Estimated by a model fitted to DFT

formula & method & remark & work of separation [J/m²] \\
\hline
film of hexagonal niobium gallium carbide (0001) on cubic rhodium(100) & ML-estimated r2SCAN+rVV10 & - & 6.28 \\
copper(001) on an anatase-structured titanium dioxide (001) substrate & ML-estimated r2SCAN+rVV10 & this method failed a lab check: a work of adhesion's change between two substrates & 1.12 \\
film of tetragonal NbIr(110) on hexagonal BaAg$_5$(10$\bar{1}$0) & ML-estimated r2SCAN+rVV10 & - & 2.53 \\
film of tetragonal iron platinum (100) on cubic YPt$_2$(110) & ML-estimated r2SCAN+rVV10 & - & 4.27 \\